# Predictions of a model fitted to DFT

Q: What does ML-r2SCAN+rVV10 give for orthorhombic Bi$_2$TeO$_5$(100) covered by tetragonal BaTe$_2$(112) (remark: this method failed a lab check)?
A: The work per unit area to separate the interface into two free surfaces is 0.56 J/m2.

Q: What does ML-r2SCAN+rVV10 give for defect chalcopyrite ZnIn$_2$Te$_4$(100) covered by tetragonal FeGa$_3$(001) (remark: this method failed a lab check)?
A: The work per unit area to separate the interface into two free surfaces is 1.26 J/m2.

Q: What does ML-r2SCAN+rVV10 give for Fm-3m Li2O(111) on P-3m1 Nd2O2S(0001) (remark: this method failed a lab check)?
A: The work per unit area to separate the interface into two free surfaces is 0.65 J/m2.

Q: What does ML-r2SCAN+rVV10 give for Fm-3m TaN(100) on P63/mmc CaIn2P2(0001) (remark: this method failed a lab check)?
A: The work per unit area to separate the interface into two free surfaces is 1.56 J/m2.

Task: estimate the ML-r2SCAN+rVV10 result for cubic YNiBi(110) covered by CrSi2-type NbGe$_2$(0001) (remark: this method failed a lab check).
Answer: work per unit area to separate the interface into two free surfaces 2.36 J/m2

Q: What does ML-r2SCAN+rVV10 give for hexagonal MoTe$_2$(0001) covered by cubic LuRh$_2$(111) (remark: this method failed a lab check)?
A: The work per unit area to separate the interface into two free surfaces is 1.49 J/m2.

Q: What does ML-r2SCAN+rVV10 give for Pm-3m CsAu(110) on Fd-3m Si(111) (remark: this method failed a lab check)?
A: The work per unit area to separate the interface into two free surfaces is 1.39 J/m2.

Q: What does ML-r2SCAN+rVV10 give for tetragonal KAlF$_4$(001) covered by cubic Ir(100) (remark: this method failed a lab check)?
A: The work per unit area to separate the interface into two free surfaces is 0.25 J/m2.